Estimates, from a fitted model

ML-estimated band gap energy [electron volts]:
LiCaF3: 11.51
Cu1.99Se4Si0.099Sn0.891Zn1.03: 1.09
BaAlSbO3F2: 4.25
Ga0.9Fe0.1N: 2.76
K2Pt0.63Pd0.37I6: 1.19
Cu2CdGe0.08Sn0.92Se4: 0.96
CeH3Ge3O6: 3.04
Mg2GdInTe5: 1.31
CuInCr4S5.6Se2.4: 1.14
Rb2Mo0.94W0.06O4: 4.73
Ho3Mg0.5Si0.95Ge0.05S7: 2.69
LaCu0.4Te1.95Se0.05: 0.59
Sm2TiZnO6: 3.48
PdO0.9F0.1: 1.01
Li0.94Rb0.06Cl: 8.95
Cs3O13PTe3: 3.26
Pb1.6723Pd0.0517H2.447Cl: 2.57
Mn0.26Ni0.74SiO3: 4.10
ZnBi2Te4: 0.37
Al5AuTe8: 1.52
Li0.05Mg2.95P2: 1.86
RbAuI4 (space group R3c): 1.30
CrCu(IS3)2: 1.23
CsAsO3: 5.04